Machine-learning estimates, not calculations

tetragonal CuAu(101) on rhombohedral RbHoS<sub>2</sub>(10-14) was studied in ML-r²SCAN+rVV10 (remark: this method failed a lab check: work of separation), where its work of separation equals 1 J/m².

Within ML-r²SCAN+rVV10, hexagonal ScB<sub>2</sub>(10-11) on orthorhombic CaCl<sub>2</sub>(110) (remark: this method failed a lab check: work of separation) is found to have a work of separation of 0.7 J/m².

Within ML-r²SCAN+rVV10, tetragonal CoPt(001) on B1 LiF(100) (remark: this method failed a lab check: work of separation) is found to have a work of separation of 0.9 J/m².

CsCl-type TiRe(111) on tetragonal Dy<sub>2</sub>O<sub>2</sub>Te(103) was studied in ML-r²SCAN+rVV10 (remark: this method failed a lab check: work of separation), where its work of separation equals 2 J/m².

cubic VN(100) on rhombohedral NaTmS<sub>2</sub>(0001) was studied in ML-r²SCAN+rVV10 (remark: this method failed a lab check: work of separation), where its work of separation equals 0.4 J/m².

Fm-3m TaC(100) on Pnma BaI2(001) was studied in ML-r²SCAN+rVV10 (remark: this method failed a lab check: work of separation), where its work of separation equals 0.5 J/m².

Within ML-r²SCAN+rVV10, cubic YZn(110) on β-Mn-type Mo<sub>3</sub>Al<sub>2</sub>C(110) is found to have a work of separation of 3.5 J/m².

Within ML-r²SCAN+rVV10, I41/amd Zr9S2(001) on Pm-3m CsHgF3(100) (remark: this method failed a lab check: work of separation) is found to have a work of separation of 5.5 J/m².

MgCu2-type HfMo<sub>2</sub>(100) on B1 CdO(100) was studied in ML-r²SCAN+rVV10 (remark: this method failed a lab check: work of separation), where its work of separation equals 3.4 J/m².

Within ML-r²SCAN+rVV10, cubic TaIr<sub>3</sub>(110) on cubic LaPt<sub>2</sub>(110) is found to have a work of separation of 4.6 J/m².

Within ML-r²SCAN+rVV10, I4/mcm TiSb2(110) on P3221 SiO2(01-11) (remark: this method failed a lab check: work of separation) is found to have a work of separation of 1.3 J/m².

orthorhombic PdSi(011) on hexagonal Zr<sub>3</sub>Al<sub>3</sub>C<sub>5</sub>(0001) was studied in ML-r²SCAN+rVV10, where its work of separation equals 2.7 J/m².